Surrogate-model predictions

estimated HSE06 gives a nearest-neighbor pair of carbon replacing an oxygen atom and a bromine atom occupying an oxygen site in monoclinic HfO2 a charge-conserving binding energy for Br_O(+1) + C_O(+1) → Br_O–C_O(+2) of 0.68 eV.